Machine-learning estimates, not calculations

* cubic NbRh₃ (110) on top of rhombohedral IrF₃ (011̄2): estimated r2SCAN+rVV10 (remark: this method failed a lab check: work of separation) ideal work of separation (W_sep) 2.38 J/m^2
* cubic V₃Sb (110) on top of hexagonal NiSb (0001): estimated r2SCAN+rVV10 ideal work of separation (W_sep) 4.73 J/m^2
* cubic GaN (111)B on top of cubic Rb₂Se (111): estimated r2SCAN+rVV10 ideal work of separation (W_sep) 1.2 J/m^2
* monoclinic Ta₆S (101̄) on top of monoclinic ScNbO₄ (010): estimated r2SCAN+rVV10 (remark: this method failed a lab check: work of separation) ideal work of separation (W_sep) 1.81 J/m^2